Task: estimate the ML-r2SCAN+rVV10 shifted to the HSE06 gap result for PaI4Cl in I4/m.
Answer: birefringence at 589 nm 0.47

Task: estimate the ML-r2SCAN+rVV10 shifted to the HSE06 gap result for HgAl2Te3Se in P1.
Answer: birefringence at 589 nm 0.185

Task: estimate the ML-r2SCAN+rVV10 shifted to the HSE06 gap result for As7 Mg12 P1 in P-3.
Answer: birefringence at 589 nm 0.060

Task: estimate the ML-r2SCAN+rVV10 shifted to the HSE06 gap result for O20H16N2 in P21.
Answer: birefringence at 589 nm 0.151

Q: What does ML-r2SCAN shifted to the HSE06 gap give for Bi5 Cd1 K3 O10 in P2_1/c?
A: The birefringence at 589 nm is 0.105.

Task: estimate the ML-r2SCAN shifted to the HSE06 gap result for Ba3P3O10F in P212121.
Answer: birefringence at 589 nm 0.0103

Q: What does ML-r2SCAN+rVV10 shifted to the HSE06 gap give for C14H26N4O10 in P-1?
A: The birefringence at 589 nm is 0.27.

Task: estimate the ML-r2SCAN+U shifted to the HSE06 gap result for O15 Ru2 V4 Zr1 in P-1.
Answer: birefringence at 589 nm 0.51

Q: What does ML-r2SCAN+rVV10 shifted to the HSE06 gap give for Ce1 Cs3 La3 S8 in R-3m?
A: The birefringence at 589 nm is 0.198.

Q: What does ML-r2SCAN+rVV10 shifted to the HSE06 gap give for Ca2 Se5 Y2 in R-3m?
A: The birefringence at 589 nm is 0.080.

Q: What does ML-r2SCAN shifted to the HSE06 gap give for BaMgS2 in R-3m?
A: The birefringence at 589 nm is 0.051.

Q: What does ML-r2SCAN+rVV10 shifted to the HSE06 gap give for As5 Ga7 Se3 in P-1?
A: The birefringence at 589 nm is 0.075.

Q: What does ML-r2SCAN+U+rVV10 shifted to the HSE06 gap give for Cl6 Cr1 Ge1 Tl1 in P312?
A: The birefringence at 589 nm is 0.058.

Task: estimate the ML-r2SCAN+rVV10 shifted to the HSE06 gap result for Gd4 Mg1 Te7 in P-3m1.
Answer: birefringence at 589 nm 0.190

Q: What does ML-r2SCAN+rVV10 shifted to the HSE06 gap give for Sr(HSeO3)2 in P-1?
A: The birefringence at 589 nm is 0.143.

Task: estimate the ML-r2SCAN shifted to the HSE06 gap result for K3Nd(PO4)2 in P21/m.
Answer: birefringence at 589 nm 0.0160

Q: What does ML-r2SCAN+rVV10 shifted to the HSE06 gap give for C32H28N10O4S2 in P-1?
A: The birefringence at 589 nm is 0.64.

Task: estimate the ML-r2SCAN+rVV10 shifted to the HSE06 gap result for Ge(NH3)2CO3 in P2_1/c.
Answer: birefringence at 589 nm 0.066

Task: estimate the ML-r2SCAN+rVV10 shifted to the HSE06 gap result for Au2 Ca1 Ga3 Ge1 S1 Se6 in P-1.
Answer: birefringence at 589 nm 0.32

Q: What does ML-r2SCAN shifted to the HSE06 gap give for As1 La1 Se3 in Pnma?
A: The birefringence at 589 nm is 0.64.

Q: What does ML-r2SCAN+rVV10 shifted to the HSE06 gap give for TlIBr in I4/mmm?
A: The birefringence at 589 nm is 1.13.

Task: estimate the ML-r2SCAN+U shifted to the HSE06 gap result for LiMoO(PO4) in P-1.
Answer: birefringence at 589 nm 0.90

Q: What does ML-r2SCAN+rVV10 shifted to the HSE06 gap give for Br6 La1 Mg1 Rb1 in P-31c?
A: The birefringence at 589 nm is 0.027.

Task: estimate the ML-r2SCAN shifted to the HSE06 gap + SOC result for Rb2ZnI2F2 in I4/mmm.
Answer: birefringence at 589 nm 0.151